A machine-learned model estimated all of the following values to approximate the stated functional; they are not calculations or measurements. Some random noise has been added.

The short answer is that the surrogate DFT-HSE06 capture energy (drop in energy on adding one neutral interstitial to the neutral cluster) for silicon (Si) containing an extra Zn atom between lattice sites attached to a monovacancy with two Al substituted in its first shell is 3.7 eV.
Within surrogate DFT-r2SCAN, the work of separation after relaxation for Au(001) on X2 oxyorthosilicate-structured Y2SiO5(-111) with N at 2.6 atoms per nm² between them (remark: not checked against measurements) comes to 0.15 J/m^2.
For reference, the surrogate r2SCAN+rVV10 relaxed adhesion energy (work per area to split the interface, minimized over which surface keeps the impurity) for Re(0001) on TaN-terminated TaN(11-21) (ε-TaN type) with Cl at 0.81 monolayer coverage trapped beneath the film (remark: this method has passed no lab check, and failed one on pairs that react) is 2.0 J/m^2.
The surrogate DFT-r2SCAN data give the segregation energy (best interface site versus semiconductor bulk, negative values favour pile-up) for interstitial Ti where NbPt2 meets Si(110) (remark: an idealized interface) as -1.4 eV.
